A fitted model's guesses for known or invented materials:

ML-r2SCAN+rVV10 run on ordered Cd0.5Zn0.5S [P2/c], T/K = 300 finished: c-axis lattice thermal conductivity = 4 W m⁻¹ K⁻¹
ML-r2SCAN meta-GGA run on PbFr4S4 [P-1], T/K = 300 finished: c-axis lattice thermal conductivity = 0.33 W m⁻¹ K⁻¹
ML-r2SCAN+U run on chromium orthovanadate [Cmcm], T/K = 300 finished: c-axis lattice thermal conductivity = 28 W m⁻¹ K⁻¹
ML-r2SCAN meta-GGA run on Sr2VF6 [Immm], at 300 K finished: c-axis lattice thermal conductivity = 5 W m⁻¹ K⁻¹
ML-r2SCAN meta-GGA run on InAuSi2Se6 [C2/c], T/K = 300 finished: c-axis lattice thermal conductivity = 0.6 W m⁻¹ K⁻¹
ML-r2SCAN+U+rVV10 run on SnCdCl6 [P6_3/m], T/K = 300 finished: c-axis lattice thermal conductivity = 1.2 W m⁻¹ K⁻¹
ML-r2SCAN meta-GGA run on Zn3FeN3 [P63/m], at 300 K finished: c-axis lattice thermal conductivity = 9 W m⁻¹ K⁻¹
ML-r2SCAN+rVV10 run on ordered Cs0.5K0.5NaS [P4mm], T/K = 300 finished: c-axis lattice thermal conductivity = 1.0 W m⁻¹ K⁻¹
ML-r2SCAN+U run on SrCr2(SeO3)4 [Pnnm], at 300 K finished: c-axis lattice thermal conductivity = 2.7 W m⁻¹ K⁻¹
ML-r2SCAN meta-GGA run on LiInS2 [P63/mmc], at 300 K finished: c-axis lattice thermal conductivity = 1.7 W m⁻¹ K⁻¹
ML-r2SCAN+U run on Co6BaRb2F18 [Cmc2_1], T/K = 300 finished: c-axis lattice thermal conductivity = 1.1 W m⁻¹ K⁻¹
ML-r2SCAN+rVV10 run on PtS2O5 [C2/c], T/K = 300 finished: c-axis lattice thermal conductivity = 4 W m⁻¹ K⁻¹